Estimated by a model fitted to DFT

* zinc-blende InP, Hf interstitial in charge state +1: ML-predicted r2SCAN migration barrier 1.47 eV
* GeO2, Te substituting O and migrating via a O vacancy, q = 0, α-quartz: ML-estimated r2SCAN migration barrier 3.57 eV
* orthorhombic YF3, Cu on interstitial sites [0]: ML-estimated r2SCAN rate-limiting migration barrier 0.88 eV
* In2O3, P in interstitial configuration [+3], bixbyite: ML-estimated r2SCAN migration barrier 1.61 eV
* Si2N2O [Cmc21], Te_N bound to a nearest-neighbour N vacancy in the -2 charge state, orthorhombic: estimated r2SCAN migration barrier 4.67 eV
* 4H-SiC, In(i) with charge 0: surrogate r2SCAN long-range migration barrier 1.92 eV
* Pt [Fm-3m], F substituting Pt and migrating via a Pt vacancy, fcc: ML-r2SCAN kinetic barrier to long-range diffusion 0.72 eV
* HfO2, As_Hf + V_Hf complex carrying total charge -3, polar orthorhombic: estimated HSE06 migration energy 3.04 eV
* θ-Al2O3, Ru_i in the +2 charge state: surrogate r2SCAN hopping barrier for long-range diffusion 1.4 eV
* SiGe [F-43m], Zr migration by the interstitial mechanism, ordered zinc-blende, charge +2: estimated HSE06 migration energy 1.89 eV
* ZrO2 [P42/nmc], mobile interstitial Ag in the +1 charge state, tetragonal: ML-estimated r2SCAN rate-limiting migration barrier 1.66 eV
* CaF2, diffusing S interstitials with charge -2, fluorite-type: ML-predicted HSE06 migration barrier 1.1 eV
* ordered crystalline IGZO [P2/m], interstitial vanadium diffusion, 1+ charge state: ML-r2SCAN migration barrier 0.89 eV
* CoSi2 [Fm-3m], interstitial He, fluorite-type: ML-predicted r2SCAN kinetic barrier to long-range diffusion 0.32 eV
* rhombohedral LaAlO3, interstitial Sb carrying total charge +5: estimated r2SCAN kinetic barrier to long-range diffusion 3.08 eV
* La2O3 [P-3m1], Si migration by the vacancy mechanism, hexagonal, on O's site, paired with a vacancy of O, charge -2: surrogate r2SCAN rate-limiting migration barrier 2.99 eV
* ZrSiO4, Be interstitial in the +2 charge state, zircon-type: surrogate r2SCAN migration barrier 0.37 eV
* C54 TiSi2, substitutional Co on the Si sublattice diffusing with a Si vacancy: ML-predicted r2SCAN migration barrier 1.15 eV